Rough figures, taken from calculations and perturbed at random.

The predicted top of the highest hop in which the guest moves for Ga migration by the vacancy mechanism in SiC (P63mc, 4H, on Si's site, paired with a vacancy of Si, charge -1, unpaired electrons: 2), using approximate DFT-HSE06, is about 4.5 eV.
For vacancy-assisted diffusion of substitutional S on Si sites in 4H-silicon carbide (charge state -2), the top of the highest hop in which the guest moves at the approximate DFT-r2SCAN level of theory is 3.4 eV.
Approximate DFT-r2SCAN predicts the top of the highest hop in which the guest moves for vacancy-assisted diffusion of substitutional Nb on Au sites in fcc gold to be about 0.65 eV.
The approximate DFT-r2SCAN number for the top of the highest hop in which the guest moves of vacancy-assisted diffusion of substitutional In on Cd sites in zincblende cadmium telluride (charge state -1) is 1.1 eV.
System: vacancy-assisted diffusion of substitutional Mo on Ni sites in orthorhombic nickel monosilicide; functional: approximate DFT-r2SCAN; top of the highest hop in which the guest moves: 2.27 eV.
